Estimates from a network trained on simulations for real and hypothetical materials (not simulated directly)

With ML-r2SCAN meta-GGA, we obtain for LiSmTiIn2O7 (space group P4/nmm) a mh* (∥ c) of 6.4 m_0.

With ML-r2SCAN meta-GGA, we obtain for tetragonal barium silver oxide BaAg2O4 (space group I41/a) a mh* (∥ c) of 7.0 m_0.

With ML-r2SCAN meta-GGA, we obtain for hexagonal AcTeF (space group P63/mmc) a mh* (∥ c) of 1.29 m_0.

With ML-r2SCAN meta-GGA, we obtain for monoclinic Ac2Y2TeWO12 (space group C2) a mh* (∥ c) of 6.8 m_0.

With ML-r2SCAN+rVV10, we obtain for monoclinic BiBa2BS3O2 (space group C2/m) a mh* (∥ c) of 1.00 m_0.

Calculations on orthorhombic potassium vanadium oxide KVO3 (space group Pbcm) with ML-r2SCAN meta-GGA yield a mh* (∥ c) of 5.6 m_0.

With ML-r2SCAN+U, we obtain for triclinic LiK11C4O16 (space group P-1) a mh* (∥ c) of 19.6 m_0.

With ML-r2SCAN+rVV10, we obtain for orthorhombic Fr2TeH3ClO5 (space group P212121) a mh* (∥ c) of 13.6 m_0.